Machine-learning estimates, not calculations

Cmcm ZrGe2(010) on P-6m2 MoC(10-10) | ML-estimated r2SCAN+rVV10 | work of separation: 3.64 J m⁻²
calcium hydride iodide (001) (P4/nmm)/scandium(III) telluride (001) (Fddd) junction | ML-estimated r2SCAN+rVV10 | work of separation: 0.22 J m⁻²
gallium phosphide (110) (F4̄3m)/copper niobium sulfide (110) (P4̄3m) junction | ML-estimated r2SCAN+rVV10 | work of separation: 0.95 J m⁻²
BaNbO₃(111) (Pm3̄m)/SrPd₂(111) (Fd3̄m) junction | ML-estimated r2SCAN+rVV10 | work of separation: 3.17 J m⁻²
CuAu(110) (P4/mmm)/YGe(001) (Cmcm) junction | ML-estimated r2SCAN+rVV10 | work of separation: 2.48 J m⁻²
lead(001)–thorium dioxide (111) (fluorite structure) interface | ML-estimated r2SCAN+rVV10 (remark: this method failed a lab check: a work of adhesion's change between two substrates) | work of separation: 0.39 J m⁻²
lutetium(0001) (P6₃/mmc)/FeAl₃Si₂(001) (Pbcn) junction | ML-estimated r2SCAN+rVV10 | work of separation: 3.25 J m⁻²
zirconium silicon sulfide (001) (P4/nmm)/Sr₄P₂O(001) (I4/mmm) junction | ML-estimated r2SCAN+rVV10 (remark: this method failed a lab check: work of separation) | work of separation: 0.62 J m⁻²
BiTi₈O₇(010) (Cmmm)/LaCuO₂(011̄2) (R3̄m) junction | ML-estimated r2SCAN+rVV10 (remark: this method failed a lab check: work of separation) | work of separation: 1.26 J m⁻²
P42/mnm V8N(100) on Pnma LaYO3(001) | ML-estimated r2SCAN+rVV10 (remark: this method failed a lab check: work of separation) | work of separation: 2.47 J m⁻²
lanthanum tristannide (111) (Pm3̄m)/barium magnesium niobate (0001) (P3̄m1) junction | ML-estimated r2SCAN+rVV10 (remark: this method failed a lab check: work of separation) | work of separation: 1.21 J m⁻²
alumina(100) (C2/m)/neodymium oxybromide (001) (P4/nmm) junction | ML-estimated r2SCAN+rVV10 | work of separation: 0.28 J m⁻²
titanium digermanide (001) (Fddd)/lead selenide (100) (Fm3̄m) junction | ML-estimated r2SCAN+rVV10 (remark: this method failed a lab check: work of separation) | work of separation: 0.95 J m⁻²
rhodium(111)–palladium silicide (101̄1) (Fe2P structure) interface | ML-estimated r2SCAN+rVV10 (remark: this method has passed no lab check, and failed one on pairs that react) | work of separation: 3.56 J m⁻²
erbium(0001) (P6₃/mmc)/barium chloride (001) (Pnma) junction | ML-estimated r2SCAN+rVV10 (remark: this method failed a lab check: work of separation) | work of separation: 0.71 J m⁻²
Pnma SrHfO3(010) on P-4m2 AlInAs2(001) [zincblende (100)] | ML-estimated r2SCAN+rVV10 | work of separation: 1.28 J m⁻²